# Learned estimates of DFT results for materials that may not exist (not calculations)

Calculations on I-43m Ca4Al6O13(100) on I4/mmm Ba2ZrO4(001) with ML-r²SCAN+rVV10 (remark: this method failed a lab check) yield a work of separation of 1.26 J/m².
Calculations on I-42d CuAlSe2(101) on Cmcm InBr(010) with ML-r²SCAN+rVV10 (remark: this method failed a lab check) yield a work of separation of 0.41 J/m².
With ML-r²SCAN+rVV10, we obtain for the cubic C (100)/hexagonal WS2 (0001) interface (remark: this method failed a lab check) a work of separation of 0.39 J/m².
With ML-r²SCAN+rVV10, we obtain for the orthorhombic TlI (010)/hexagonal WS2 (0001) interface (remark: this method failed a lab check) a work of separation of 0.28 J/m².
Calculations on the monoclinic Ni3Sn4 (100)/tetragonal CaMoO4 (101) interface with ML-r²SCAN+rVV10 (remark: this method failed a lab check) yield a work of separation of 0.96 J/m².
Calculations on the cubic Li3Sb (110)/orthorhombic Ba2ZnAs2 (010) interface with ML-r²SCAN+rVV10 (remark: this method failed a lab check) yield a work of separation of 0.65 J/m².
Calculations on the trigonal Te (10-10)/trigonal AgScSe2 (10-10) interface, lattice match 2 with ML-r²SCAN+rVV10 (remark: this method failed a lab check) yield a work of separation of 0.34 J/m².
Calculations on the cubic Ti3AlN (100)/trigonal HfS2 (0001) interface with ML-r²SCAN+rVV10 (remark: this method failed a lab check) yield a work of separation of 1.46 J/m².
Calculations on the monoclinic NbSb2 (001)/orthorhombic BiTaO4 (010) interface with ML-r²SCAN+rVV10 (remark: this method failed a lab check) yield a work of separation of 1.59 J/m².
Calculations on the tetragonal TiSb2 (110)/cubic ZnS (110) interface with ML-r²SCAN+rVV10 (remark: this method failed a lab check) yield a work of separation of 0.79 J/m².
Calculations on the cubic KBr (100)/hexagonal MoS2 (0001) interface with ML-r²SCAN+rVV10 (remark: this method failed a lab check) yield a work of separation of 0.23 J/m².
With ML-r²SCAN+rVV10, we obtain for the orthorhombic SrZrO3 (001)/tetragonal Cs2HgO2 (001) interface (remark: this method failed a lab check) a work of separation of 0.39 J/m².